Output of a DFT surrogate for real and hypothetical materials (not first-principles results)

1. Pt(Os) alloy at 600 K: ML-r2SCAN free energy of grain boundary segregation 0.01 eV
2. BaAg2In2 [I4/mmm, tetragonal], (112) surface plane: ML-r2SCAN surface energy 0.64 J m-2
3. amorphous Bi67Pb33 oxide: ML-r2SCAN+rVV10 (remark: a learned potential made the glass) mass density (ρ) 8.24 g/cm^3
4. aluminum(111)/dinickel silicide (101) (Co2Si structure): ML-r2SCAN+rVV10 (remark: this method failed a lab check) separation work 3.14 J m-2
5. Cs2Cr4Co3Sn2O21 [Fdd2, orthorhombic]: ML-HSE06 predicted electronic band gap 1.58 eV
6. Y4RhSe3 [I-43m, cubic], (100) surface plane: ML-RPBE RPBE adsorption energy of H -0.59 eV
7. Os3Au on amorphous ZrO2: ML-r2SCAN (remark: a learned potential made the glass; this method failed a lab check) effective work function (EWF) 4.58 eV
8. platinum(111)/strontium fluoride (110) (fluorite structure): ML-r2SCAN+rVV10 with HSE06 band edges ΦBn 5.29 eV
9. Na6Yb5Mg3Pb3Au3 [P63/mmc]: ML-r2SCAN shear modulus of elasticity 19.4 GPa
10. melt-quenched amorphous Ti17.4Si11.4Sr6.8O64.4: an ML model of a learned potential mass density (ρ) 3.65 g/cm^3
11. Ac8Sc8Sn3PbS28 [P-1]: ML-r2SCAN+rVV10 isotopically pure average lattice thermal conductivity at room temperature (r2SCAN, BTE) 0.96 W/m-K
12. antiperovskite Co3InN, (110) surface plane: ML-r2SCAN surface energy 1.67 J m-2
13. CuMnSnTe3 [P21/m, monoclinic]: ML-r2SCAN+rVV10 predicted electronic band gap 0.00 eV
14. Cu29Rh3Ge4 [C2/m, monoclinic], (001) surface plane: ML-RPBE RPBE adsorption energy of N 1.25 eV
15. SrAg2ZnF6 [Pmmn, orthorhombic]: ML-r2SCAN+U mh* 8.6 mₑ
16. Ag3NbSe2S2 [Cmm2], Nb on Ag's site: ML-r2SCAN with HSE06 band edges (remark: further charges may be stable) (0/-1) defect level above the top of the valence band 2.02 eV
17. C4H7LiO2 [P21/c, monoclinic]: ML-r2SCAN, quasi-harmonic to first order r2SCAN-calculated average linear thermal expansivity at room temperature 26.4 ppm/K
18. Hf₀.₄₄Ti₀.₃₆Al₀.₁₂Zr₀.₀₈Ox glass: ML-r2SCAN (remark: a learned potential made the glass) static dielectric constant 21.1
19. Ba4Li8InGe3Se4S12 [P-1], (001) surface, from the bulk band edges: ML-r2SCAN VBM depth below vacuum 5.03 eV
20. Tl3Ga9O2S13 [P-6]: ML-r2SCAN mh* 2.78 mₑ
21. Sr2Li8CaThAs6 [Cc]: ML-r2SCAN electron effective mass 0.81 mₑ
22. film of largely disordered BeMo on a-ZrO2: ML-r2SCAN (remark: a learned potential made the glass) unrelaxed work of adhesion 3.09 J m-2
23. Sr4Sb2O [I4mm, tetragonal]: ML-r2SCAN+rVV10 electron effective mass 0.29 mₑ
24. film of aluminum antimonide on a-SiO2: ML-r2SCAN (remark: a learned potential made the glass; this method failed a lab check) effective work function (EWF) 3.83 eV
25. amorphous Ge25Sb23S37Se15: ML-r2SCAN with HSE06's shift (remark: a learned potential made the glass; this method failed a lab check) predicted E_Tauc 1.08 eV
26. 1L-SnSe/rhenium(10-10) interface: ML-r2SCAN+rVV10 rigid work of separation 3.33 J m-2
27. Ga3AlO6 [R-3, rhombohedral], Cs-on-O substitution, in the growth that favours it most: ML-r2SCAN with HSE06 band edges (remark: further charges may be stable) formation energy with the Fermi level at midgap 6.25 eV
28. YZrF7 [P21]: ML-r2SCAN+rVV10 ΔHf -3.92 eV/atom
29. P21/m zirconium trisulfide (001) covered by P63/mmc molybdenum diselenide (0001): ML-r2SCAN+rVV10 with HSE06 band edges valence-band offset (film minus the substrate) 1.30 eV
30. Mg3TiO5 [Pmc21, orthorhombic]: ML-HSE06 predicted electronic band gap 4.15 eV
31. BaSr3Zr4O12 [I4mm, tetragonal], neutral Zr-site vacancy, Zr-rich: ML-r2SCAN energy of formation 15.75 eV
32. 1L-WS2/tantalum carbide (100) interface: ML-r2SCAN+rVV10 rigid work of separation 0.65 J m-2